intermetallic Y10Zn36Ag17Sn2 (space group Pnma)
functional: ML-r²SCAN
reflectance (λ = 450 nm): 57.8 %

iron aluminum silicide (FeAl2Si) (space group P42/mnm)
functional: ML-r²SCAN
reflectance (λ = 450 nm): 50.4 %